Estimated by a model fitted to DFT

I41md NbAs(001) on Pnma BaI2(101) was studied in ML-r2SCAN+rVV10 (remark: this method failed a lab check: work of separation), where its work of separation equals 0.93 J/m². Within ML-r2SCAN+rVV10, MoC(10−10) covered by Sr(111) (remark: this method has passed no lab check, and failed one on pairs that react) is found to have a work of separation of 2.47 J/m². LiF(001) covered by Au(111) was studied in ML-r2SCAN+rVV10 (remark: this method failed a lab check: a work of adhesion's change between two substrates), where its work of separation equals 0.41 J/m². Within ML-r2SCAN+rVV10, CaMoO4(001) covered by Nb(110) (remark: this method failed a lab check: a work of adhesion's change between two substrates) is found to have a work of separation of 2.02 J/m². NbO(100) [Pm-3m] with an ErSb(100) [Fm-3m] overlayer was studied in ML-r2SCAN+rVV10, where its work of separation equals 2.83 J/m². Within ML-r2SCAN+rVV10, Pbam Ti9Se2(010) on Cmcm ZrGe2(010) is found to have a work of separation of 2.36 J/m². Within ML-r2SCAN+rVV10, CdF2(110) covered by Nb(110) (remark: this method failed a lab check: a work of adhesion's change between two substrates) is found to have a work of separation of 2.52 J/m². SrCaGe(001) [Pnma] with a C(0001) [P63/mmc] overlayer was studied in ML-r2SCAN+rVV10 (remark: this method failed a lab check: work of separation), where its work of separation equals 0.56 J/m². Within ML-r2SCAN+rVV10, ThSe2(100) [Pnma] with a PbTe(110) [Fm-3m] overlayer is found to have a work of separation of 0.4 J/m². Within ML-r2SCAN+rVV10, I-42d CuGaSe2(110) on Pm-3m ScF3(110) is found to have a work of separation of 0.7 J/m². Within ML-r2SCAN+rVV10, BeAl2O4(100) [Pnma] with a SiTe2(10-10) [P-3m1] overlayer (remark: this method failed a lab check: work of separation) is found to have a work of separation of 0.48 J/m². Within ML-r2SCAN+rVV10, Pm-3m VRh3(100) on P21/m HfSe3(101) (remark: this method failed a lab check: work of separation) is found to have a work of separation of 3.05 J/m².